{"formula": "Ta5Mo", "sg": "Cmmm", "xc": "ML-r2SCAN meta-GGA", "shear sound velocity [km s⁻¹]": 2.05}
{"formula": "Ba6PdAgSe2", "sg": "R3", "xc": "ML-r2SCAN meta-GGA", "shear sound velocity [km s⁻¹]": 1.38}
{"formula": "MgMnSb", "sg": "P4/nmm", "xc": "ML-r2SCAN meta-GGA", "shear sound velocity [km s⁻¹]": 2.31}
{"formula": "Cr2SiOSe4", "sg": "C2/m", "xc": "ML-r2SCAN+rVV10", "shear sound velocity [km s⁻¹]": 2.37}
{"formula": "U2V", "sg": "P6/mmm", "xc": "ML-r2SCAN meta-GGA", "shear sound velocity [km s⁻¹]": 2.39}
{"formula": "ScPd6Cu4", "sg": "P-6m2", "xc": "ML-r2SCAN meta-GGA", "shear sound velocity [km s⁻¹]": 2.15}
{"formula": "CaMn2VGa2As6O24", "sg": "F222", "xc": "ML-r2SCAN+U", "shear sound velocity [km s⁻¹]": 3.38}
{"formula": "K3H6UO6Cl3", "sg": "R-3c", "xc": "ML-r2SCAN meta-GGA", "shear sound velocity [km s⁻¹]": 1.75}